Estimates, from a fitted model

# ML-estimated mean atomic volume [Å³]; ML-estimated Young's modulus [GPa]; ML-estimated bulk modulus [GPa]; ML-estimated highest phonon frequency [cm⁻¹]
Hf-Ni compound Hf11Ni4, 19.08 122 120 205
C5H8AgClN2, 10.63 16.1 13.2 3245
NiCl2O6, 13.40 43.2 28.1 1211
Dy(MnIn2)4, 20.2 101 70 218
K2CaZrSi2O7F2, 14.31 107 75 1011
La11Br4Ge6, 29.8 69 54 184
K2PdAsO4F, 16.21 43.9 36.1 915
K2CoGeO4, 15.96 60 61 779
Na2Si2Pt, 20.3 70 55 525
TaTeH6C2Br5, 19.46 15.2 11.0 2791
Hg2C2I4O3, 28.4 15.4 12.6 1494
CeAsAu, 22.9 104 87 190
NiSbH3CO4, 11.58 47.9 35.0 2872
Bi2.91Ta0.09Te4Cl5O10, 18.97 44.9 36.0 693
Yb2FeSe4 (ytterbium iron selenide), 25.0 59 59 229
monoclinic HgH9C3.96O0.04SBr2 (#15), 13.14 13.3 10.6 3051